compound & theory & remark & result \\
\hline
a-Ga–Sb–Te–S (12 at.% Ga, 25 at.% Sb, 56 at.% Te and 7 at.% S) & ML-r2SCAN+D3 & a learned potential made the glass & ΔE$_{f}$ -0.11 eV/atom \\
W(110) on MoC(10−11) (tungsten carbide structure) & ML-r2SCAN+rVV10 & this method failed a lab check & interface separation energy 4.87 J/m^2 \\